Estimates, from a fitted model

For each compound: ML-estimated band gap [eV]; ML-estimated Debye temperature [K]; ML-estimated heat conductivity [W/(cm K)]; ML-estimated formation enthalpy [eV/atom]; ML-estimated bulk modulus K [gigapascals]
Zn0.89Cu0.11O = 2.9 410 0.12 -1.69 141
Pt2VCd0.25Ca0.75O6 = 1.6 320 0.037 -1.68 116
AgScS2 = 2.1 260 0.014 -1.43 69
NdBa2F7 (P21/c) = 9.2 290 0.017 -4.25 64
Cs3Sb1.46Bi0.54Cl9 = 2.8 150 0.0032 -1.59 14.3
Ge1.4Rb2S8Si0.6Zn3 = 3.4 250 0.011 -1.02 28.6
C3CoKS3 = 2.4 230 0.023 -0.20 18.8
Na0.24Li1.76TiO3 = 3.8 650 0.022 -2.85 106